At the ML-DFT-r2SCAN level, the Tc2WV (221) surface in Fm-3m shows a surface energy γ of 3.31 J/m².
According to ML-DFT-r2SCAN, GaAl2NaSe4 in C2/c has a r2SCAN electronic dielectric constant of 5.68.
At the ML-DFT-r2SCAN level, Cu and Pt on each other's sites in Mg6PtCu2 in C2/m (charge: 0) shows a site-exchange energy for two neighboring atoms of 0.01 eV.
According to ML-DFT-r2SCAN, amorphous Ni87Al13 oxynitride with 7% N (remark: a learned potential made the glass) has an ε(0) of 12.0.
At the ML-r²SCAN with HSE06 band edges level, LaPt2 on top of c-BN(001) (remark: this method failed a lab check) shows a Schottky barrier Φn of 3.95 eV.
According to ML-DFT-r2SCAN, a-Al2O3 covered by Re3Hf (remark: a learned potential made the glass; this method failed a lab check) has an EWF of 3.88 eV.
At the ML-r²SCAN with HSE06 band edges level, PdH on top of SiGe(100) (remark: this method failed a lab check) shows a Schottky barrier Φn of 0.74 eV.
According to ML-DFT-r2SCAN, Sr6VNiO12 in Pmc21 has an electron effective mass m* of 9.3 m₀.
At the ML-DFT-r2SCAN level, the Ti4C3N (111) surface in C2/m shows a surface energy γ of 1.89 J/m².
At the ML-DFT-r2SCAN level, amorphous B56Ca31Si13 oxynitride with 49% N (remark: a learned potential made the glass) shows an ε(0) of 8.6.
At the ML-DFT-HSE06 level, Ge at the In position in AlIn3As4 in P-43m (remark: further charges may be stable) shows a trap level Et − Ev (+1/0) of 1.04 eV.
According to ML-DFT-r2SCAN, LaCu2 on InGaAs2(001) has an interfacial energy per unit area (γ_int) of -1.44 J/m².